Within ML-r²SCAN, Ag and Hg on each other's sites in CdAg6Sn3Hg2Te12 in Cm (charge: 0) is found to have a formation energy of a pair of neighbouring anti-site defects of 0.00 eV.
Within ML-r²SCAN, quasi-harmonic to first order, La3Sb6Se19Y3 in Cmc21, No. 36 is found to have a r²SCAN orientation-averaged coefficient of linear thermal expansion at 300 K of 12.9 10⁻⁶/K.
Mg15S8Se8Sn in C2, No. 5 was studied in ML-r²SCAN, where its r2SCAN high-frequency relative permittivity equals 4.52.
AcCl4La3O4 in Pmm2, No. 25 was studied in ML-r²SCAN, where its hole mass equals 2.66 m_0.